Estimated by a model fitted to DFT

ML-predicted r2SCAN+rVV10 gives tetragonal W₂B (001)/cubic Ba₃SnO (110) a work of separation W_sep of 1.24 J/m2.
ML-predicted r2SCAN+rVV10 predicts that body-centered cubic Mo (111)/hexagonal ScB₂ (101̄1) has a work of separation W_sep of 3.59 J/m2.